Formula  Symmetry  Functional  Result
La$_{3}$Sn$_{2}$Rh$_{2}$Au$_{4}$ intermetallic  I2$_{1}$2$_{1}$2$_{1}$  ML-r²SCAN  Drude plasma energy ħΩ_p 2.72 eV
Ta2CSe  R-3m  ML-r²SCAN  Drude plasma energy ħΩ_p 4.62 eV
Ti3Zr2Rh2  C2/m  ML-r²SCAN  Drude plasma energy ħΩ_p 2.72 eV
Fe$_{9}$Co$_{11}$Ni$_{23}$Ag intermetallic  P4/mmm  ML-r²SCAN  Drude plasma energy ħΩ_p 5.86 eV
titanium iron boride Ti$_{2}$FeB$_{10}$  Pbam  ML-r²SCAN  Drude plasma energy ħΩ_p 2.52 eV
Ba$_{3}$Sr$_{4}$Mn intermetallic  Iba2  ML-r²SCAN  Drude plasma energy ħΩ_p 1.21 eV
ordered Ba$_{0.5}$Ca$_{0.5}$Au$_{2}$  F$\bar{4}$3m  ML-r²SCAN  Drude plasma energy ħΩ_p 4.27 eV
Zr3Ru2Au  P4/mmm  ML-r²SCAN  Drude plasma energy ħΩ_p 4.30 eV
cobalt platinum selenide CoPtSe$_{4}$  P2/m  ML-r²SCAN+rVV10  Drude plasma energy ħΩ_p 3.67 eV
K$_{2}$Ge$_{40}$Pd$_{11}$Au$_{11}$  Pm  ML-r²SCAN+rVV10, from the Fermi surface  average plasma frequency 2.89 eV
Lu$_{2}$Zn$_{7}$ intermetallic  R$\bar{3}$m  ML-r²SCAN  Drude plasma energy ħΩ_p 4.26 eV
ScVRh$_{6}$ intermetallic  P4/mmm  ML-r²SCAN  Drude plasma energy ħΩ_p 5.25 eV
ordered NaCa$_{2}$Si$_{1.5}$Ge$_{1.5}$Au$_{4}$  P$\bar{4}$m2  ML-r²SCAN  Drude plasma energy ħΩ_p 3.92 eV
Y$_{2}$Ni$_{4}$RuGa$_{3}$ intermetallic  P$\bar{4}$m2  ML-r²SCAN  Drude plasma energy ħΩ_p 3.33 eV
Dy$_{3}$Zr$_{6}$Ge$_{7}$Ir$_{2}$  C2/m  ML-r²SCAN  Drude plasma energy ħΩ_p 2.13 eV
PtNi3  Immm  ML-r²SCAN, from the Fermi surface  average plasma frequency 6.29 eV
Mn$_{2}$Tl$_{8}$Cu$_{2}$Se$_{9}$S$_{2}$  Pmc2$_{1}$  ML-r²SCAN+rVV10  Drude plasma energy ħΩ_p 1.32 eV
Ca$_{8}$Zn$_{2}$Rh intermetallic  P4/mmm  ML-r²SCAN  Drude plasma energy ħΩ_p 2.96 eV
Cu$_{7}$NiOs$_{2}$Rh$_{14}$W$_{7}$  P4/mmm  ML-r²SCAN  Drude plasma energy ħΩ_p 4.06 eV
Ru$_{3}$ZnGaAl intermetallic  P4mm  ML-r²SCAN  Drude plasma energy ħΩ_p 5.81 eV
CaZn$_{2}$Pt intermetallic  Pnma  ML-r²SCAN  Drude plasma energy ħΩ_p 4.01 eV
barium gallium tin germanide Ba$_{3}$Ga$_{2}$SnGe  Imm2  ML-r²SCAN  Drude plasma energy ħΩ_p 2.07 eV
La$_{6}$CoZnIn$_{2}$ intermetallic  R$\bar{3}$  ML-r²SCAN  Drude plasma energy ħΩ_p 2.28 eV
scandium molybdenum carbide Sc$_{5}$Mo$_{3}$C$_{8}$  R$\bar{3}$m  ML-r²SCAN  Drude plasma energy ħΩ_p 3.23 eV